Machine-learning estimates for possibly hypothetical materials (not simulated directly):

C0.41Si0.31H0.28 glass (mass density 2.090 g cm⁻³) by ML-r2SCAN with HSE06's shift (remark: a learned potential made the glass; this method failed a lab check) → real part of the refractive index at 633 nm 2.273
monoclinic Rh$_4$RuAl (space group C2/c) by ML-r²SCAN → reflectance dip wavelength 491 nm